These calculated values have been blurred a little, so none is exact

Calculations on the Zr_Al-Zr_Al complex in sapphire (Al2O3) with approximate HSE06 yield a transition level above valence band (+2/+1) of 4.57 eV. Calculations on the Na_i-Zr_Si complex in low quartz (SiO2) with approximate HSE06 (remark: the host may rearrange around Zr_Si–Na_i(-1)) yield a transition level below conduction band (+1/-1) of 1.96 eV. With approximate HSE06, we obtain for the Zn_Sn-Sb_Sn complex in cassiterite (SnO2) a transition level above valence band (0/-1) of 0.61 eV. Calculations on the V_O-Nb_Zr complex in baddeleyite (ZrO2) with approximate HSE06 yield a binding energy (positive if they attract) (Nb_Zr(+1) + v_O(+1) → Nb_Zr–v_O(+2)) of 0.31 eV. Calculations on the Li_Ga-Cd_Ga complex in wurtzite GaN with approximate HSE06 (remark: the host may rearrange around Cd_Ga–Li_Ga(0)) yield a binding energy (positive if they attract) (Cd_Ga(0) + Li_Ga(0) → Cd_Ga–Li_Ga(0)) of 0.65 eV. Calculations on B on Si's site next to Cl on C's site in 4H-SiC (P63mc) with approximate HSE06 yield a binding energy (positive if they attract) (B_Si(-1) + Cl_C(+3) → B_Si–Cl_C(+2)) of 3.26 eV. Calculations on the Sn_Hf-Ca_Hf complex in monoclinic HfO2 (#14) with approximate HSE06 (remark: some electrons of Ca_Hf–Sn_Hf(-4) may be the host's own) yield a transition level below conduction band (-2/-4) of 0.39 eV. With approximate HSE06, we obtain for the N_Si-Au_Si complex in diamond cubic Si (#227) a transition level above valence band (+1/0) of 0.83 eV. Calculations on Ge on In's site next to interstitial F in bixbyite In2O3 (Ia-3) with approximate HSE06 (remark: Ge_In–F_i can rearrange into a lower defect; F_i can rearrange into a lower defect) yield a binding energy (positive if they attract) (between neutral defects) of 2.64 eV. Calculations on the O_i-Si_Hf complex in ordered Hf0.5Zr0.5O2 (#7) (modeled as an ordered alloy) with approximate HSE06 yield a binding energy (positive if they attract) (between neutral defects) of 1.36 eV. With approximate HSE06, we obtain for Al on Zn's site next to interstitial O in InGaZnO4 (P2/m) (an ordered alloy) a transition level above valence band (+1/-1) of 2.1 eV. Calculations on diffusion of the Na_Ca-V_Ca complex in fluorite-type CaF2 (-3 charge state) with approximate r2SCAN (remark: The guest and the vacancy have formal charges of one sign, so they may repel, and be kept together only by the definition) yield a migration barrier (in all three dimensions) of 1.84 eV.